## Ti (10-10) on Ba2PbO4 (001)
ML-r2SCAN+rVV10 with HSE06 band edges results
remark: this method failed a lab check
hole barrier: 2.7 eV

## NbAs (001) on cubic ZrO2 (110), fit 2
ML-r2SCAN+rVV10 with HSE06 band edges results
remark: this method failed a lab check
hole barrier: 4.1 eV

## TiB2 (0001) on YF3 (010)
ML-r2SCAN+rVV10 with HSE06 band edges results
remark: this method failed a lab check
hole barrier: 7.3 eV

## V3Ge (100) on Sr3GaN3 (0001)
ML-r2SCAN+rVV10 with HSE06 band edges results
remark: this method failed a lab check
hole barrier: 2.0 eV

## P63/mmc Ti(10-10) on P-6m2 InSe(0001)
ML-r2SCAN+rVV10 with HSE06 band edges results
remark: this method failed a lab check
hole barrier: 0.3 eV

## Pnma NiGe(001) on 4H SiC(11-20)
ML-r2SCAN+rVV10 with HSE06 band edges results
remark: this method failed a lab check
hole barrier: 1.5 eV

## Ag (111) on InSe (0001) [P-6m2]
ML-r2SCAN+rVV10 with HSE06 band edges results
remark: this method failed a lab check
hole barrier: 1.4 eV

## Nb3Au (110) on Bi2In4S9 (001)
ML-r2SCAN+rVV10 with HSE06 band edges results
remark: this method failed a lab check
hole barrier: 1.9 eV

## Pm-3m ZrRh3(100) on Pnma LaYO3(100)
ML-r2SCAN+rVV10 with HSE06 band edges results
remark: this method failed a lab check
hole barrier: 3.8 eV

## Au (111) on Zr3GeO8 (101)
ML-r2SCAN+rVV10 with HSE06 band edges results
remark: this method failed a lab check
hole barrier: 2.8 eV

## ScAl3 (110) on InGaO3 (11-20), fit 2
ML-r2SCAN+rVV10 with HSE06 band edges results
remark: this method failed a lab check
hole barrier: 3.5 eV

## YPt3 (100) on K2Se (111)
ML-r2SCAN+rVV10 with HSE06 band edges results
remark: this method failed a lab check
hole barrier: 2.5 eV

## Al (100) on SrCeN2 (10-14)
ML-r2SCAN+rVV10 with HSE06 band edges results
remark: this method failed a lab check
hole barrier: 1.7 eV

## Pt (100) on AgCd2GaS4 (010)
ML-r2SCAN+rVV10 with HSE06 band edges results
remark: this method failed a lab check
hole barrier: 1.4 eV

## Ta (100) on KH (100)
ML-r2SCAN+rVV10 with HSE06 band edges results
remark: this method failed a lab check
hole barrier: 4.1 eV

## TaN (10-11) [P-62m] on CeO2 (111)
ML-r2SCAN+rVV10 with HSE06 band edges results
remark: this method failed a lab check
hole barrier: 2.8 eV

## Im-3m Cr(100) on P4mm BaTiO3(100)
ML-r2SCAN+rVV10 with HSE06 band edges results
remark: this method failed a lab check
hole barrier: 3.1 eV

## CuSe2 (010) on Ba2PbO4 (001)
ML-r2SCAN+rVV10 with HSE06 band edges results
remark: this method failed a lab check
hole barrier: 1.3 eV

## Fm-3m Ni(111) on F-43m CdSe(110), fit 3
ML-r2SCAN+rVV10 with HSE06 band edges results
remark: this method failed a lab check
hole barrier: 1.7 eV

## Ti5Si4 (001) on Bi2In4S9 (100)
ML-r2SCAN+rVV10 with HSE06 band edges results
remark: this method failed a lab check
hole barrier: 2.0 eV

## Ti2AlN (0001) on PbZrO3 (001)
ML-r2SCAN+rVV10 with HSE06 band edges results
remark: this method failed a lab check
hole barrier: 3.4 eV

## Cu2SnTe3 (010) on YInO3 (10-10)
ML-r2SCAN+rVV10 with HSE06 band edges results
remark: this method failed a lab check
hole barrier: 2.8 eV

## PtSi (101) on InP (110)
ML-r2SCAN+rVV10 with HSE06 band edges results
remark: this method failed a lab check
hole barrier: 1.0 eV

## CoB (001) on CrBr3 (0001)
ML-r2SCAN+rVV10 with HSE06 band edges results
remark: this method failed a lab check
hole barrier: 2.2 eV